Surrogate-model predictions

Compound & Symmetry & Case & Functional & Result \\
\hline
diamond cubic Si & Fd-3m & Na on Si's site next to interstitial H & ML-HSE & binding energy (energy released on pairing) for Fermi energy at mid-gap 1.62 eV \\
alpha-gallium mononitride & - & Sn on the Ga site adjacent to Mo on the Ga site (Sn_Ga–Mo_Ga) & ML-HSE & binding energy (energy released on pairing) for Mo_Ga^•• + Sn_Ga^• ⇌ (Mo_Ga-Sn_Ga)^••• -0.86 eV \\
4H-carborundum & - & Re on the Si site adjacent to B on the Si site (Re_Si–B_Si) & ML-HSE & binding energy (energy released on pairing) for B_Si′ + Re_Si′ ⇌ (B_Si-Re_Si)′′ -0.22 eV \\
CuAu-I ordered InGaAs2 & P-4m2 & Ti on Ga's site next to interstitial Cu, an ordered alloy & ML-estimated HSE & binding energy (energy released on pairing) for neutral defects -0.21 eV \\